Properties predicted by machine learning for real and hypothetical materials:

Task: estimate the ML-HSE06 + SOC result for the Ge–GaAsP (P content 18.75%) heterointerface on GaP(001) (remark: this method failed a lab check).
Answer: hole barrier from the first layer into the second 0.73 eV

Q: What does ML-HSE06 give for Rb2CsScCl6 (Fm-3m)?
A: The predicted band gap is 5.67 eV.

Q: What does ML-r2SCAN give for SrAl2Sn3Se4S3 (Fddd)?
A: The hole mass is 0.56 m_e.

Task: estimate the ML-r2SCAN result for CoGa3/β-Ga2O3 (-201).
Answer: interface energy 1.05 J/m²

Q: What does ML-r2SCAN+rVV10 with HSE06 band edges give for 1L-MoS2 on a Ti (10-10) electrode (remark: this method failed a lab check)?
A: The electron barrier is 1.12 eV.

Q: What does ML-r2SCAN give for Ga3Cu3Si12Ni5Rh2 (P6_3/m)?
A: The plasma frequency is 3.51 eV.

Q: What does ML-r2SCAN+rVV10 give for HfSnS3(001) surface (Pnma)?
A: The ionization energy is 5.69 eV.

Q: What does ML-HSE06 + SOC give for the SiGe (Ge content 62.5%)–Si0.65625Ge0.25Sn0.09375 heterointerface on Si(001) (remark: this method failed a lab check)?
A: The electron barrier from the first layer into the second is -0.17 eV.

Task: estimate the ML-r2SCAN result for Ba7MnAu4 (Cm).
Answer: plasma frequency 1.58 eV

Q: What does ML-r2SCAN give for Sr2ZnC6O6N6 (R-3)?
A: The hole mass is 6.7 m_e.

Q: What does ML-r2SCAN give for Sc6RuIn5 (Cmmm)?
A: The energy of formation is -0.54 eV/atom.

Q: What does ML-r2SCAN give for CaMgF4(110) surface (P2/c)?
A: The surface energy is 0.69 J/m2.